We used a machine-learned model to estimate what the named method would give for every value below; these are not calculations or measurements. Some random noise has been added.

Using ML-predicted DFT-HSE06, we find that the E_bind (energy released on pairing) for neutral defects for the (Pt_{i}–Ti_{i}) defect complex in monoclinic gallium(III) oxide is 1.14 eV.
The ML-predicted DFT-HSE06 result for the pair binding energy for neutral defects (energy cost of separating the pair) of Hf$_\text{i}$-P$_\text{N}$ in GaN is 0.8 eV.
With ML-predicted DFT-HSE06, the pairing energy (neutral pair from neutral constituents, energy cost of separating the pair) for Sn on Al's site next to Te on O's site in theta-Al2O3 (C2/m) is -0.94 eV.
Modelling the tungsten-chlorine pair (Wᵢ–Clᵢ) in alpha-Al₂O₃ with ML-predicted DFT-HSE06, one finds that the complex binding energy (neutral defects, positive if bound) is 5.63 eV.
In this work, the binding energy (positive if they attract) (between neutral defects) for a substitutional ruthenium impurity at the boron site adjacent to a substitutional bismuth impurity at the nitrogen site in hexagonal boron nitride at the ML-predicted DFT-HSE06 level is about 4.8 eV.
Result for a pair made of interstitial Cl and interstitial C in 2H-MoS<sub>2</sub>, ML-predicted DFT-HSE06 level, binding energy (neutral pair from neutral constituents, positive means attraction): about 1.1 eV.
Property: binding energy of the complex (energy released on pairing) for neutral pair from neutral constituents; system: a defect pair of Ni in an interstitial position and substitutional Cl on the O site in cassiterite (SnO2); ML-predicted DFT-HSE06 value: -0.4 eV.
Our ML-predicted DFT-HSE06 estimate of the binding energy of the complex (neutral defects, positive means attraction) for a vacancy of La next to Sr on La's site in hexagonal La2O3 (P-3m1) is -0.61 eV.
We consider the N-S pair (N_i–S_i) in InGaZnO4 (#10, alloy in an ordered configuration), for which the ML-predicted DFT-HSE06 binding energy (positive if they attract) (between neutral defects) is about 3.4 eV.
The ML-predicted DFT-HSE06 value of the pairing energy for neutral pair from neutral constituents (energy released on pairing) for the Mo-Nb pair (Mo<sub>i</sub>–Nb<sub>Zn</sub>) in zinc blende ZnS (F-43m) is 2.8 eV.
